Estimates, from a fitted model

Columns: ML-estimated bulk modulus [GPa]; ML-estimated melting point T_m [K]; ML-estimated volume per atom [Å³ per atom]; ML-estimated Young's modulus E [GPa]
neodymium nickel iron oxide NdNiFe5O10 = 179 1722 11.0 182
Sr2Te6TiTa = 37.7 1342 30 45.7
germanium carbide = 198 2030 11.9 368
Li3(SrO2)2 = 83 1694 12.2 136
molybdenum hafnium phosphide Mo5HfP2 (space group I4/mcm, #140) = 248 2308 14.9 305
sodium bismuth fluoride Na3BiF6 = 37.1 919 14.4 52
tristrontium dibismuthide = 33.6 1620 38 43.6
niobium rhenium selenide NbReSe4 = 50 1383 21 70
Al4SiO4 = 114 1738 13.7 159
gallium nickel oxide GaNiO2 = 188 1831 10.4 200
SrAg3.14Si0.86 = 65 1156 21 76
magnesium diazide = 32.8 590 13.3 47.6
lutetium lithium oxide LuLiO2 = 110 2225 12.2 156
lithium zinc fluoride LiZnF3 = 79 1024 10.3 97
intermetallic Ta0.67W0.33 = 232 3164 17.3 229
CeSb2O = 67 1639 24 77